Wherever a method is named below, the value is a machine-learned estimate of what it would give, not a calculation or measurement. Some random noise has been added.

The surrogate HSE number for the binding energy (positive if they attract) (between neutral defects) of Co on Ge's site next to Cr on Ge's site in diamond-cubic Ge (Fd-3m) is 1.1 eV.
[surrogate HSE] The binding energy of the added interstitial for diamond cubic silicon containing Hf at an interstitial site attached to a vacancy with four N on neighbouring lattice sites (remark: all defects neutral) is 1.03 eV.
What does surrogate HSE give for the interstitial detachment energy (cost of moving the added interstitial far from the cluster, all species neutral) of Ag at an interstitial site trapped by a cluster of three Be substituted next to a vacancy in diamond-cubic Ge? 3.2 eV.
The surrogate HSE binding energy for neutral defects (energy cost of separating the pair) for the S_Ge–C_Ge complex in zinc blende SiGe (ordered mixed crystal) is 0.3 eV.
